Approximate values: calculated results with some random noise added.

Q: What is the approximate r2SCAN meta-GGA energy at the top of the highest solute-atom jump for the nickel–vacancy pair moving on the titanium sublattice in rocksalt TiC (remark: The search reached its limit of time before it had tried every likely hop, so a lower path is likelier than usual; The C atoms round a vacancy of Ti can bond to each other in many ways, of which a search meets only some)? A: about 5.51 eV.
At the approximate HSE06 hybrid DFT level, the binding energy of the complex (neutral pair from neutral constituents, energy released on pairing) for C on Si's site next to interstitial O in β-Si3N4 (P63/m) (remark: C_Si–O_i(0) can rearrange into a lower defect; C_Si–O_i can rearrange into a lower defect) is 1.4 eV.
The barrier height for electrons going from phosphorene to MoTe2 for a molybdenum ditelluride/phosphorene heterobilayer, according to approximate r2SCAN+rVV10 with HSE06 band edges, is 0.14 eV.
Property: binding energy of the complex (neutral pair from neutral constituents, energy released on pairing); system: a pair made of interstitial gallium and gallium-site iron in α-GaN (remark: Fe_Ga–Ga_i(+1) has rearranged away from the named sites); approximate HSE06 hybrid DFT value: about 4.4 eV.
Approximate r2SCAN+rVV10 with HSE06 band edges puts the barrier height for electrons going from ZnTe to ZrO2 for Fm-3m ZrO2(110) on F-43m ZnTe(110) at about 0.09 eV.
Our approximate r2SCAN meta-GGA estimate of the energy at the top of the highest solute-atom jump for the palladium–vacancy pair moving on the tungsten sublattice in bcc W is 0.45 eV.
The approximate HSE06 hybrid DFT binding energy of the complex (neutral pair from neutral constituents, energy released on pairing) for a pair made of a chromium interstitial defect and gold on a lattice site in diamond cubic Si is 2.1 eV.
Turning to In2AsP with an a-HfO2 overlayer (remark: a learned potential made the glass; this method failed its lab check), the approximate r2SCAN with hybrid band edges valence band offset (VBO, barrier for holes) amounts to 2.41 eV.
